cobalt-titanium-boron glass (66 at.% Co, 16 at.% Ti and 18 at.% B) by ML-r2SCAN (remark: a learned potential made the glass; the modulus is about 15% above a fully relaxed glass's) -> Young modulus 175 GPa
amorphous Ge77Pb23 oxide by ML-r2SCAN+rVV10 (remark: a learned potential made the glass) -> Young modulus 43.0 GPa
amorphous Zn-In-Ga-Si-O (cation ratio Zn:In:Ga:Si = 54:27:10:9) by ML-r2SCAN+rVV10 (remark: a learned potential made the glass) -> Young modulus 96 GPa
cobalt-hafnium-niobium glass (82 at.% Co, 10 at.% Hf and 8 at.% Nb) by ML-r2SCAN (remark: a learned potential made the glass; the modulus is about 15% above a fully relaxed glass's) -> Young modulus 152 GPa
amorphous P-doped ZrO$_2$ (7 cation % P) by ML-r2SCAN+rVV10 (remark: a learned potential made the glass) -> Young modulus 132 GPa
amorphous Al-Ti-Sr-Hf-O (cation ratio Al:Ti:Sr:Hf = 63:16:15:6) by ML-r2SCAN+rVV10 (remark: a learned potential made the glass) -> Young modulus 117 GPa
amorphous Sn-In-Si-O (cation ratio Sn:In:Si = 49:31:20) by ML-r2SCAN+rVV10 (remark: a learned potential made the glass) -> Young modulus 106 GPa
amorphous germanium-silicon-tellurium-selenium (23 at.% Ge, 15 at.% Si, 53 at.% Te and 9 at.% Se) by ML-r2SCAN+rVV10 (remark: a learned potential made the glass) -> Young modulus 20.1 GPa